Surrogate-model predictions for possibly hypothetical materials (not simulated directly):

[ML-r2SCAN+rVV10] Tl7AlAs8 (F-43m), Al and Tl on each other's sites, charge: 0: formation energy of a pair of neighbouring anti-site defects = -0.16 eV
[ML-r²SCAN] Y2Sc2Te3Se2S2 (P-1), temperature: 300: isotope-pure κph at T = 300 K, averaged over directions (BTE, r2SCAN) = 2.02 W m⁻¹ K⁻¹
[ML-r2SCAN+rVV10] C3H9ClN2O2 (#4): effective mass of holes = 8.6 mₑ
[ML-r2SCAN+rVV10 with HSE06 band edges] Pm-3m KMgF3(100)/R-3m RbTmS2(10-11) heterostructure, lattice match 3 (remark: 4f levels left out): barrier height for holes going from the film to the substrate = -3.89 eV
[ML-HSE] WCd2BaN4 (#121), Nb_W defect (remark: further charges may be stable): (1+/0) defect level above the top of the valence band = 0.22 eV
[an ML model of a dielectric-dependent hybrid + spin-orbit coupling] PbHfO3/KNbO3 on GdScO3(001) (remark: this method failed a lab check): barrier height for holes going from the first layer to the second layer = 0.81 eV
[ML-r2SCAN with HSE06 band edges] Nb3Ga2 on H-terminated diamond(001) (remark: this method failed a lab check): Schottky barrier to the conduction band = 4.90 eV
[ML-HSE] PbSbTeSeI (#150), (10-12) surface, from the bulk band edges: ionisation energy = 5.30 eV
[an ML model of a dielectric-dependent hybrid + spin-orbit coupling] β-Al0.5In0.25Ga1.25O3/β-Al1.25In0.25Ga0.5O3 heterojunction, (001) orientation, at the in-plane lattice constant of β-Al1.5Ga0.5O3 (remark: this method failed a lab check): barrier height for holes going from the first layer to the second layer = 0.29 eV
[ML-r²SCAN] CrAu6In (P4/mmm), (113) surface: electron work function = 4.75 eV
[ML-r²SCAN] rhodium (#225), V at infinite dilution: dissolution energy from the elemental solute = -1.73 eV
[ML-r²SCAN] AlCo2Zr6 (#71): formation enthalpy = -0.21 eV atom⁻¹
[ML-HSE] strontium yttrium oxide (#156): predicted bandgap energy = 5.10 eV
[ML-r²SCAN] CPt3Zn2 (#123): Drude plasma energy ħΩ_p = 4.64 eV
[ML-PBEsol+U] Na3ScSi2WO10 (C2): high-frequency dielectric constant ε∞ = 3.36
[ML-r2SCAN+rVV10] Sn2In2AuCs3 (#59): formation enthalpy = -0.38 eV atom⁻¹